Estimated by a model fitted to DFT

crystal & case & theory & hopping barrier for long-range diffusion [eV] \\
\hline
ZrO2 & B substituting Zr and migrating via a Zr vacancy carrying total charge -5, monoclinic & ML-estimated HSE06 & 2.55 \\